Estimates for ideal, clean interfaces

ML-predicted r²SCAN+rVV10 run on fcc Pt(111)/orthorhombic Ir3Si4(100) interface finished: work of separation = 4.4 J/m²
ML-predicted r²SCAN+rVV10 run on orthorhombic VB(010)/pyrite-type PdAs2(100) interface finished: work of separation = 3.4 J/m²
ML-predicted r²SCAN+rVV10 run on bcc W(110)/cubic PtAl(110) interface finished: work of separation = 4 J/m²
ML-predicted r²SCAN+rVV10 run on Pnma SrRuO3(100) on F-43m CdSe(110) (remark: this method failed a lab check: work of separation) finished: work of separation = 1 J/m²